At the ML-r²SCAN+rVV10 level, ordered Cs1.5Rb4.5IBr10 (#2) shows a hole density of states mass of 11.0 m_e.
According to ML-r²SCAN+U, KGaCrO4 (P21/m) has a hole density of states mass of 7.2 m_e.
According to ML-r²SCAN+rVV10, AsSc3Se6 (#2) has a hole density of states mass of 1.58 m_e.
According to ML-DFT-r2SCAN, AgCr2PaO8 (silver chromium protactinium oxide) (#119) has a hole density of states mass of 4.4 m_e.
At the ML-r²SCAN+U+rVV10 level, Tl2PbBr4Cl2 (C2/m) shows a hole density of states mass of 2.26 m_e.
According to ML-DFT-r2SCAN, PbSn2F6 (Pnnm) has a hole density of states mass of 3.46 m_e.
According to ML-r²SCAN+rVV10, BFS (#156) has a hole density of states mass of 2.67 m_e.
According to ML-r²SCAN+rVV10, KHCl2 (Cm) has a hole density of states mass of 5.4 m_e.